ML-r2SCAN with HSE06 band edges predicts that ScZn12 on AlP(110) (remark: this method failed a lab check) has an n-type Schottky barrier height of 0.6 eV.

ML-r2SCAN with HSE06 band edges predicts that Zr₂Ni on top of c-BN(110) (remark: this method failed a lab check) has an n-type Schottky barrier height of 3.2 eV.

ML-r2SCAN with HSE06 band edges predicts that HfMo2 on Si(001), with segregated F (remark: this method failed a lab check) has an n-type Schottky barrier height of 0.3 eV.

ML-r2SCAN with HSE06 band edges predicts that Zr₂Ga on top of CdTe(110) (remark: this method failed a lab check) has an n-type Schottky barrier height of -0.1 eV.

ML-r2SCAN with HSE06 band edges predicts that Mg₂Er on top of AlGaSb₂(001) (remark: this method failed a lab check; 4f levels left out) has an n-type Schottky barrier height of 0.2 eV.

ML-r2SCAN with HSE06 band edges predicts that Tl on GaN(10-10) (remark: this method failed a lab check) has an n-type Schottky barrier height of 1.1 eV.

ML-r2SCAN with HSE06 band edges predicts that TiSi on top of diamond(100) (remark: this method failed a lab check) has an n-type Schottky barrier height of 3.8 eV.

ML-r2SCAN with HSE06 band edges predicts that PdGa₅ on top of 6H-SiC(0001̄) (remark: this method failed a lab check) has an n-type Schottky barrier height of 2.3 eV.

ML-r2SCAN with HSE06 band edges gives OsB₂ on top of AlN(101̄0) (remark: this method failed a lab check) an n-type Schottky barrier height of 2.2 eV.

ML-r2SCAN with HSE06 band edges predicts that Y₅Ge₃ on top of SiGe(100) (remark: this method failed a lab check) has an n-type Schottky barrier height of 0.3 eV.

ML-r2SCAN with HSE06 band edges predicts that RhSn on top of GaSb(100) (remark: this method failed a lab check) has an n-type Schottky barrier height of 0.4 eV.

ML-r2SCAN with HSE06 band edges predicts that HfRh3 on AlGaN2(000-1) (remark: this method failed a lab check) has an n-type Schottky barrier height of 2.0 eV.

ML-r2SCAN with HSE06 band edges predicts that VCoSi on top of AlGaN₂(0001) (remark: this method failed a lab check) has an n-type Schottky barrier height of 1.3 eV.

ML-r2SCAN with HSE06 band edges predicts that Co2Si on 3C-SiC(001) (remark: this method failed a lab check) has an n-type Schottky barrier height of 0.5 eV.

ML-r2SCAN with HSE06 band edges predicts that AuSn on top of AlGaN₂(0001̄) (remark: this method failed a lab check) has an n-type Schottky barrier height of 2.3 eV.

ML-r2SCAN with HSE06 band edges gives ScNi on GaN(10-10) (remark: this method failed a lab check) an n-type Schottky barrier height of 0.7 eV.